Estimates, from a fitted model

# ML-estimated lattice constant a [Å]; ML-estimated Debye temperature θ_D [kelvin]; ML-estimated bulk modulus [GPa]; ML-estimated formation enthalpy [eV/atom]; ML-estimated room-temperature thermal conductivity [W/(m K)]
Nb5O12Y3 (space group I-43m), 8.71 520 170 -3.14 5.1
BaCuCl4 (space group I4/mcm), 8.08 190 27 -1.85 0.99
hexagonal CoBiOs (space group #189), 6.276 200 150 0.27 6.9
Eu4V2N4F5 (space group P-421c), 4.955 340 100 -2.58 3.08
TbMg3Ni2 (space group Fd-3m), 9.15 320 67 -0.25 26.5
cubic RbCu3Cr4O12 (space group #204), 7.49 590 180 -1.72 3.48
cubic Ga21In6Li13 (space group #204), 7.77 270 50 -0.23 31.5
cubic MnAgSb (space group #216), 6.196 190 54 -0.07 1.78
hexagonal AgNiBr3 (space group #194), 5.547 150 26 -0.64 0.82
LiGePr (space group P63/mmc), 4.763 310 59 -0.74 2.28
cubic AlGe (space group #198), 7.02 360 71 -0.05 7.4
Ba3ScCoS6 (space group R-3c), 11.47 270 58 -1.98 0.90
hexagonal SrCo2Ge9 (space group #191), 7.72 330 90 -0.22 11.3
rhombohedral ordered RbHf0.5Ti1.5F6 (space group #148), 9.05 310 47 -3.50 1.43
hexagonal LiBr0.2I0.8 (space group #186), 5.884 160 17 -1.48 1.03
cubic Co6Li23 (space group #225), 5.920 290 22 0.07 35.9